A fitted model's guesses (not calculations):

With ML-r²SCAN+U, we obtain for Th$_{2}$Ta$_{2}$CoNiO$_{12}$ in P4$_{2}$nm an in-plane (ab) hole effective mass of 2.67 m₀.
Calculations on the barium rhodium fluoride BaRhF$_{6}$ in R$\bar{3}$m with ML-DFT (r2SCAN) yield an in-plane (ab) hole effective mass of 8.4 m₀.
With ML-DFT (r2SCAN), we obtain for SrLi2Ru3Se12 in I-42m an in-plane (ab) hole effective mass of 1.94 m₀.
Calculations on NaMnRhWAu2F14 in P-31c with ML-r²SCAN+U yield an in-plane (ab) hole effective mass of 5.3 m₀.
Calculations on the sodium calcium cerium fluoride Na$_{2}$CaCeF$_{8}$ in I$\bar{4}$ with ML-DFT (r2SCAN) yield an in-plane (ab) hole effective mass of 9.6 m₀.
With ML-r²SCAN+rVV10, we obtain for GaB$_{4}$As$_{5}$ in I$\bar{4}$m2 an in-plane (ab) hole effective mass of 0.273 m₀.
With ML-r²SCAN+U, we obtain for the cobalt zirconium titanium oxide Co$_{2}$ZrTi$_{4}$O$_{12}$ in P4/nbm an in-plane (ab) hole effective mass of 4.4 m₀.
Calculations on the cesium lithium osmium chloride CsLiOsCl$_{6}$ in P312 with ML-r²SCAN+rVV10 yield an in-plane (ab) hole effective mass of 11.1 m₀.
With ML-r²SCAN+U, we obtain for Ga2HfNiO6 in R3 an in-plane (ab) hole effective mass of 7.6 m₀.
With ML-DFT (r2SCAN), we obtain for Th$_{3}$SnTe$_{12}$O$_{4}$ in P422 an in-plane (ab) hole effective mass of 0.48 m₀.
Calculations on MgTaVO6 in P42nm with ML-DFT (r2SCAN) yield an in-plane (ab) hole effective mass of 1.61 m₀.
Calculations on Ag2Tl12Te7 in P-3 with ML-DFT (r2SCAN) yield an in-plane (ab) hole effective mass of 0.52 m₀.